A fitted model's guesses for real and hypothetical materials (not first-principles results).

When a film of Pmmn CuTe (001) on Fm-3m MgS (100) is calculated with ML-r2SCAN+rVV10 with HSE06 band edges (remark: this method failed a lab check), the Φ_Bn is 2.69 eV.

We ran ML-r2SCAN+rVV10 with HSE06 band edges on P4/mmm Sr2Nb5O9(001) on F-43m TaRuSb(110) (remark: this method failed a lab check) and found that its Φ_Bn is 0.66 eV.

We ran ML-r2SCAN+rVV10 with HSE06 band edges on P-6m2 ZrTe(10-11) on I4/mmm Ba3In2O6(001) (remark: this method failed a lab check) and found that its Φ_Bn is -0.44 eV.

We ran ML-r2SCAN+rVV10 with HSE06 band edges on a film of P63/mmc C (0001) on R-3c TeO3 (0001) (remark: this method failed a lab check) and found that its Φ_Bn is -0.08 eV.

We ran ML-r2SCAN+rVV10 with HSE06 band edges on Pm-3m ZrRu(110) on P63mc GaN(11-20) (remark: this method failed a lab check) and found that its Φ_Bn is 0.99 eV.

When I-4 Zr3Te(110) on Fm-3m CdF2(110), fit 2 is calculated with ML-r2SCAN+rVV10 with HSE06 band edges (remark: this method failed a lab check), the Φ_Bn is -0.04 eV.

We ran ML-r2SCAN+rVV10 with HSE06 band edges on P6/mmm La10Si8O3(10-10) on Pmn21 Cu2HgSiSe4(010) (remark: this method failed a lab check) and found that its Φ_Bn is 0.19 eV.

When Pm-3m Mn3Ge(110) on R-3m B6P(0001) is calculated with ML-r2SCAN+rVV10 with HSE06 band edges (remark: this method failed a lab check), the Φ_Bn is 1.22 eV.

When a film of R-3m Sb (0001) on R3c Ag3AsSe3 (11-20) is calculated with ML-r2SCAN+rVV10 with HSE06 band edges (remark: this method failed a lab check), the Φ_Bn is 0.99 eV.

When a film of Pnma Co2Si (001) on P63mc AlN (10-10) is calculated with ML-r2SCAN+rVV10 with HSE06 band edges (remark: this method failed a lab check), the Φ_Bn is 2.92 eV.

When Fm-3m Co(111) on Pmn21 Cu2MgSiSe4(110) is calculated with ML-r2SCAN+rVV10 with HSE06 band edges (remark: this method failed a lab check), the Φ_Bn is 1.01 eV.

When a film of Fm-3m Au (111) on Pm-3m SrTiO3 (100) is calculated with ML-r2SCAN+rVV10 with HSE06 band edges (remark: this method failed a lab check), the Φ_Bn is 0.67 eV.